CsKGeS₃ [C2/m] | ML-HSE06 | ε_∞ 3.44